# Properties predicted by machine learning for materials that may not exist (not calculations)

When a VH2(111)/Bi2O2Se(112) Schottky contact is calculated with ML-r2SCAN+rVV10 with HSE06 band edges (remark: this method failed a lab check), the electron barrier is -0.40 eV.